Estimated by a model fitted to DFT

monoclinic HfO2 (P21/c), Re on Hf's site next to Sn on Hf's site
functional: ML-estimated HSE06
remark: shallow levels aren't counted
(+/2+) thermodynamic transition level above the valence band edge: 2.61 eV

monoclinic HfZrO₄ (Pc), Ba_{Hf}–Mnᵢ pair, alloy with ordered site occupancy
functional: surrogate HSE06
remark: shallow levels aren't counted
(-/0) thermodynamic transition level above the valence band edge: 3.17 eV